Estimates, from a fitted model

Columns: ML-estimated lattice parameter a [angstroms]; ML-estimated compression modulus [GPa]; ML-estimated average atomic volume [Å³ per atom]; ML-estimated enthalpy of formation from the elements [eV/atom]
rhombohedral AlGaGe2 (R3m, No. 160): 5.355 65 21 -0.05
tetragonal Ho4Al7Si5 (I4/mmm, No. 139): 5.263 90 18.2 -0.53
hexagonal Fe0.85Bi0.15 (P63/mmc, No. 194): 5.296 110 13.9 0.10
tetragonal SmMnP0.25As0.75O (P4/nmm, No. 129): 4.039 78 17.7 -2.08
tetragonal MnBeCl2O (P42/m, No. 84): 6.31 36 17.4 -2.03
tetragonal SrCd2N2 (P4/nmm, No. 129): 3.857 100 16.2 -0.27
tetragonal Ba(LiGe)2 (I4/mmm, No. 139): 4.613 35 23 -0.53
tetragonal Ca0.79Y0.21Pd0.298As2Fe0.702 (I4/mmm, No. 139): 5.922 76 19.4 -0.77